Rough figures, taken from calculations and perturbed at random

1. baddeleyite (ZrO2), nearest-neighbor pair of gallium at a zirconium site and a F_O substitution: approximate HSE06 Fermi-level-dependent binding energy at mid-gap 0.21 eV
2. α-GaN, C on N's site next to Si on Ga's site: approximate HSE06 Fermi-level-dependent binding energy at the conduction band's bottom 0.93 eV